Compound & Symmetry & Case & Theory & Ionization potential (IP) [eV] \\
\hline
cesium tetrathiotungstate (Cs₂WS₄) & Pnma & (101) face, from the bulk band edges & ML-r²SCAN+rVV10 & 5.60 \\